# Machine-learning estimates for materials that may not exist (not simulated directly)

Compound; Space group; Case; Theory; Remark; Result
potassium lutetium sulfide (KLuS2); R-3m, No. 166; -; ML-DFT (r2SCAN); without LO-TO splitting; highest Γ-point phonon frequency 282 cm^-1
Ba2GaNbO6 (100); I4/m, No. 87; -; ML-DFT (r2SCAN); -; E_vac − E_VBM 5.90 eV
BaNi9P5; P6_3/mmc, No. 194; -; ML-DFT (r2SCAN); -; predicted VBM–CBM gap 0.00 eV
CuV3O6; R3; -; ML-DFT (r2SCAN); without LO-TO splitting; highest Γ-point phonon frequency 653 cm^-1
Nb6CuGa (210); Pm-3, No. 200; -; ML-DFT-PBEsol; -; vacuum work function 4.16 eV
TiMn7Co16Si8; Fm-3m, No. 225; -; ML-DFT (r2SCAN); -; shear modulus of elasticity 129 GPa
strontium pyroniobate (Sr2Nb2O7); Fd-3m, No. 227; -; ML-DFT (r2SCAN); -; bulk modulus K 160 GPa
gallium nitride/In0.125Al0.625Ga0.25N interface (substrate: AlN(0001)); -; -; ML-HSE06 + SOC; this method failed a lab check; valence band offset (GaN relative to In0.125Al0.625Ga0.25N) 0.29 eV
Zn3HgTe4Se8; R32, No. 155; neutral Va_Hg center, Hg-rich conditions; ML-r²SCAN+rVV10; -; defect formation energy 1.31 eV
a-Ti2B2O7 on InGaAs2; -; -; ML-r²SCAN with hybrid band edges; "a learned potential made the glass; this method failed a lab check"; electron injection barrier 1.99 eV
sulvanite-type copper tantalum telluride; -; H_i center; an ML model of the study of a defect (r²SCAN+rVV10, against HSE06's band edges); further charges may be stable; defect formation energy at mid-gap under the most favorable growth conditions 1.79 eV
In0.25Al0.625Ga0.125Sb/In0.875Al0.125As0.5625Sb0.4375 on GaSb(001); -; -; ML-HSE06 + SOC; this method failed a lab check; conduction band offset (In0.875Al0.125As0.5625Sb0.4375 relative to In0.25Al0.625Ga0.125Sb) -1.02 eV